Crystal & Space group & System & Functional & Result \\
\hline
monoclinic Co2CdSrF8 & #10 & - & ML-r²SCAN+U & gap slope with pressure 19 meV/GPa \\
Mg12Sc3Ir9Rh4 & P2/c & - & ML-r²SCAN & universal anisotropy index 0.45 \\
PdCuC & C2/m & - & ML-r²SCAN & magnetisation 0.016 T \\
cubic Rh4Ca3Ge13 & #223 & - & ML-r²SCAN & hydrostatic bulk modulus 100 GPa \\
film of lanthanum copper oxyselenide (100) on sodium oxide (110) & - & - & ML-r²SCAN+rVV10 with HSE06 band edges & conduction offset (film less substrate) 0.84 eV \\
YMoN3 & Pm & - & ML-r²SCAN & highest longitudinal phonon frequency at gamma 952 cm-1 \\
monoclinic Ti2Lu2Ba6O13 & #10 & at 300 kelvin & ML-r²SCAN & isochoric heat capacity 2.15 MJ/(m³ K) \\
orthorhombic Al3Cu2NiZr2In & #38 & - & ML-r²SCAN & mean interband ε2 from 800 to 2500 nm 36.3 \\